Machine-learning estimates, not calculations

| formula | theory | remark | ideal work of separation [J/m2] |
|---|---|---|---|
| Ta(110) on PbO(001) (litharge structure) | ML-predicted r²SCAN+rVV10 | this method failed a lab check: a work of adhesion's change between two substrates | 0.81 |